# Neural-network predictions for possibly hypothetical materials (not first-principles results)

ML-r2SCAN, from the Fermi surface predicts that W2Nb3Ti3O16 in C2/m has an average Drude plasma frequency of 1.46 eV.
ML-r2SCAN predicts that amorphous Sb93Ti7 oxide (remark: a learned potential made the glass) has a formation energy of -1.83 eV/atom.